Machine-learning estimates, not calculations

formula & method & remark & work of separation [J/m2] \\
\hline
R-3m Ti8C5(01-12) on Fm-3m TiC(100) & ML-estimated r2SCAN+rVV10 & - & 4.48 \\
Fm-3m Co(110) on Cmcm HfSi2(001) & ML-estimated r2SCAN+rVV10 & - & 4.33 \\
TaNi$_{2}$(001) [I4/mmm] on barium telluride (100) [Fm$\bar{3}$m] & ML-estimated r2SCAN+rVV10 & this method failed a lab check: work of separation & 1.37 \\
nickel germanide (101) [Pnma] on Hf$_{5}$Si$_{3}$(0001) [P6$_{3}$/mcm] & ML-estimated r2SCAN+rVV10 & - & 3.97 \\
Ta$_{2}$GaC(0001) [P6$_{3}$/mmc] on thallium indium ditelluride (110) [I4/mcm] & ML-estimated r2SCAN+rVV10 & this method failed a lab check: work of separation & 2.49 \\
Hf$_{3}$Te$_{2}$(001) [I4/mmm] on palladium monogermanide (011) [Pnma] & ML-estimated r2SCAN+rVV10 & - & 0.64 \\
Ca$_{4}$Bi$_{2}$O(001) [I4/mmm] on cesium lead fluoride (110) [Pm$\bar{3}$m] & ML-estimated r2SCAN+rVV10 & - & 0.61 \\
Nb$_{2}$B$_{3}$(010) [Cmcm] on TmIn$_{3}$(100) [Pm$\bar{3}$m] & ML-estimated r2SCAN+rVV10 & - & 3.58 \\
NbIr$_{3}$(111) [Pm$\bar{3}$m] on Sr$_{3}$Ti$_{2}$O$_{7}$(001) [I4/mmm] & ML-estimated r2SCAN+rVV10 & this method failed a lab check: work of separation & 1.3 \\
titanium trialuminide (001) [I4/mmm] on neodymium gallate (001) [Pnma] & ML-estimated r2SCAN+rVV10 & this method failed a lab check: work of separation & 2.22 \\
copper dialuminide (101) [I4/mcm] on NaHoS$_{2}$(10$\bar{1}$4) [R$\bar{3}$m] & ML-estimated r2SCAN+rVV10 & this method failed a lab check: work of separation & 0.92 \\
lithium(110) [Im$\bar{3}$m] on bismuth vanadate (010) [Pbcn] & ML-estimated r2SCAN+rVV10 & this method failed a lab check: work of separation & 1.79 \\
KDyS$_{2}$(10$\bar{1}$4) [R$\bar{3}$m] on ZrCoBi(110) [F$\bar{4}$3m] & ML-estimated r2SCAN+rVV10 & - & 1.01 \\
AuSn(10$\bar{1}$1) [P6$_{3}$/mmc] on pentavanadium trisilicide (110) [I4/mcm] & ML-estimated r2SCAN+rVV10 & - & 2.84 \\
P-62m Pt2Ge(10-11) on Fm-3m Pt(111) & ML-estimated r2SCAN+rVV10 & - & 3.25 \\
thulium oxysulfide (0001) [P$\bar{3}$m1] on BaMg$_{2}$Bi$_{2}$(0001) [P$\bar{3}$m1] & ML-estimated r2SCAN+rVV10 & - & 0.94 \\
potassium magnesium hydride (110) [Pm$\bar{3}$m] on copper aluminum diselenide (110) [I$\bar{4}$2d] & ML-estimated r2SCAN+rVV10 & - & 1.17 \\
Co$_{2}$MnSi(110) [Fm$\bar{3}$m] on copper aluminum oxide (01$\bar{1}$2) [R$\bar{3}$m] & ML-estimated r2SCAN+rVV10 & this method failed a lab check: work of separation & 1.23 \\
pentatitanium trisilicide (0001) [P6$_{3}$/mcm] on zirconia(101) [P4$_{2}$/nmc] & ML-estimated r2SCAN+rVV10 & this method failed a lab check: work of separation & 1.99 \\
I41/amd Mg2NF(001) on Fm-3m Li2Te(111) & ML-estimated r2SCAN+rVV10 & - & 0.53 \\
TiW(100) [Fd$\bar{3}$m] [bcc (100)] on YGe$_{3}$(010) [Cmcm] & ML-estimated r2SCAN+rVV10 & - & 3.7 \\
AuSn(10$\bar{1}$1) [P6$_{3}$/mmc] on cobalt(0001) [P6$_{3}$/mmc] & ML-estimated r2SCAN+rVV10 & - & 2.82 \\
Ga(010) on YOF(0001) (rhombohedral oxyfluoride structure) & ML-estimated r2SCAN+rVV10 & this method failed a lab check: a work of adhesion's change between two substrates & 0.28 \\
niobium disilicide (10$\bar{1}$0) [P6$_{2}$22] on CaIr$_{2}$P$_{2}$(10$\bar{1}$0) [P3$_{2}$21] & ML-estimated r2SCAN+rVV10 & this method failed a lab check: work of separation & 2.61 \\